formula  method  remark  static relative permittivity εr
amorphous 65.1GeO2-18.3Y2O3-16.6PbO (mol%)  ML-DFT (r2SCAN)  a learned potential made the glass  12.7
amorphous Ti48Si27Hf25 oxide  ML-DFT (r2SCAN)  a learned potential made the glass  15.3
amorphous Y0.44Al0.37Si0.19O0.669N0.617  ML-DFT (r2SCAN)  a learned potential made the glass  14.5
amorphous 68.1Ta2O5·31.9ZrO2  ML-DFT (r2SCAN)  a learned potential made the glass  19.7
amorphous Zn38Sn31Mo31 oxide  ML-DFT (r2SCAN)  a learned potential made the glass  14.3
amorphous 24.2In2O3-42.2SnO2-33.5SrO (mol%)  ML-DFT (r2SCAN)  a learned potential made the glass  14.5
amorphous 60TeO2·37ZrO2·3GeO2  ML-DFT (r2SCAN)  a learned potential made the glass  18.1
amorphous As31Cu8Se61  ML-DFT (r2SCAN)  a learned potential made the glass  12.3
amorphous Ge53Si8Te4Se35  ML-DFT (r2SCAN)  a learned potential made the glass  19.3
amorphous W0.94Ca0.06O0.736N1.429  ML-DFT (r2SCAN)  a learned potential made the glass  19.1
amorphous 77.3TeO2-22.7Al2O3 (mol%)  ML-DFT (r2SCAN)  a learned potential made the glass  13.8
amorphous 67Bi2O3-33Ta2O5 (mol%)  ML-DFT (r2SCAN)  a learned potential made the glass  27.1
amorphous Sn48Zn30Zr22 oxide  ML-DFT (r2SCAN)  a learned potential made the glass  16.4
amorphous 77.3HfO2-22.7Al2O3 (mol%)  ML-DFT (r2SCAN)  a learned potential made the glass  15.6
amorphous Co84Ca16 oxide  ML-DFT (r2SCAN)  a learned potential made the glass  13.6
amorphous Nb47N30Ti23 oxide  ML-DFT (r2SCAN)  a learned potential made the glass  22.6
amorphous 52Al2O3·48Y2O3  ML-DFT (r2SCAN)  a learned potential made the glass  13.4
amorphous 29In2O3-32.3SnO2-21.9ZnO-16.8GeO2 (mol%)  ML-DFT (r2SCAN)  a learned potential made the glass  14.6
amorphous Si56Mg36Ca8 oxide  ML-DFT (r2SCAN)  a learned potential made the glass  6.75
amorphous Ba0.47Ti0.39Ca0.14O0.556N0.556  ML-DFT (r2SCAN)  a learned potential made the glass  17.3
amorphous Ge31Sb16Se22S31  ML-DFT (r2SCAN)  a learned potential made the glass  16.7
amorphous 71Ga2O3·15.9In2O3·13.1ZnO  ML-DFT (r2SCAN)  a learned potential made the glass  12.2
amorphous 37In2O3·56.2SnO2·6.8ZnO  ML-DFT (r2SCAN)  a learned potential made the glass  15.6
amorphous Y73Nb27 oxide  ML-DFT (r2SCAN)  a learned potential made the glass  20.8
amorphous Si8As14Se78  ML-DFT (r2SCAN)  a learned potential made the glass  8.3
amorphous 56.5SnO2-17.6In2O3-25.9ZrO2 (mol%)  ML-DFT (r2SCAN)  a learned potential made the glass  16.6
amorphous Ni78Si16Y6 oxide  ML-DFT (r2SCAN)  a learned potential made the glass  11.0
amorphous Hf63Ta15Al12Si10 oxide  ML-DFT (r2SCAN)  a learned potential made the glass  15.8
amorphous 75.8PbO-24.2Ta2O5 (mol%)  ML-DFT (r2SCAN)  a learned potential made the glass  22.1
amorphous 75HfO2-14.4Ta2O5-10.6Al2O3 (mol%)  ML-DFT (r2SCAN)  a learned potential made the glass  17.4
amorphous Ti57Sb23S20  ML-DFT (r2SCAN)  a learned potential made the glass  19.4
amorphous Al49La28Y14Hf9 oxide  ML-DFT (r2SCAN)  a learned potential made the glass  15.7